Surrogate-model predictions

Q: What does ML-estimated r²SCAN+rVV10 give for P-3m1 Ti2O(0001) on Pnma HfSi(001)?
A: The W_sep is 3.93 J m-2.